Estimated by a model fitted to DFT

estimated r2SCAN+rVV10 gives cubic YNi2 (100) with a tetragonal Zr2Ni (101) overlayer a work of separation of 3.6 J/m². estimated r2SCAN+rVV10 predicts that rhombohedral BiI3 (0001) with a cubic ErMg (100) overlayer (remark: this method failed a lab check: work of separation) has a work of separation of 1.91 J/m². estimated r2SCAN+rVV10 predicts that cubic PdAs2 (100) with a hexagonal Ti3SiC2 (10-12) overlayer has a work of separation of 2.09 J/m². estimated r2SCAN+rVV10 gives monoclinic LuNbO4 (010) with a tetragonal Bi2O2Se (101) overlayer a work of separation of 0.37 J/m². estimated r2SCAN+rVV10 gives orthorhombic Ag3PS4 (100) with a cubic NbIr3 (110) overlayer (remark: this method failed a lab check: work of separation) a work of separation of 2.52 J/m². estimated r2SCAN+rVV10 predicts that I4/mcm Zr2Ni(110) on P63/mcm Sc5Ge3(0001) has a work of separation of 2.72 J/m². estimated r2SCAN+rVV10 predicts that tetragonal Ta3B2 (110) with a cubic TmIn3 (110) overlayer has a work of separation of 3.32 J/m². estimated r2SCAN+rVV10 predicts that tetragonal CoGa3 (111) with a tetragonal Ta2Si (112) overlayer has a work of separation of 3.51 J/m².